CrHfGeO₆ (No. 102), 300 K
functional: ML-r²SCAN+U
kL (no isotope scattering): 9 W/mK